Machine-learning estimates, not calculations

According to ML-r²SCAN+rVV10, Pm-3m MgAu(110) on P21/c Pd7Se2(001) has a work of separation W_sep of 2.29 J/m2.

At the ML-r²SCAN+rVV10 level, a NiB(010) (Cmcm)/Ga2O3(100) (C2/m) stack (remark: this method failed a lab check: work of separation) shows a work of separation W_sep of 1.26 J/m2.

According to ML-r²SCAN+rVV10, a CsO(010) (Immm)/PbTiO3(100) (P4mm) stack has a work of separation W_sep of 1.42 J/m2.

At the ML-r²SCAN+rVV10 level, a Ru4Si3(001) (Pnma)/CoSn(10-10) (P6/mmm) stack shows a work of separation W_sep of 4.16 J/m2.

At the ML-r²SCAN+rVV10 level, P63/mmc Tc(0001) on Fddd TiGe2(111) shows a work of separation W_sep of 3.35 J/m2.

According to ML-r²SCAN+rVV10, the ZnF2(100) (rutile structure)–W(110) interface (remark: this method has passed no lab check, and failed one on pairs that react) has a work of separation W_sep of 1.61 J/m2.

At the ML-r²SCAN+rVV10 level, P63/mmc Hf(10-10) on Pm-3m TbHg(100) shows a work of separation W_sep of 2.89 J/m2.

At the ML-r²SCAN+rVV10 level, a RuAl(100) (Pm-3m)/Zn2SnO4(010) (Imma) [spinel (110)] stack (remark: this method failed a lab check: work of separation) shows a work of separation W_sep of 3.6 J/m2.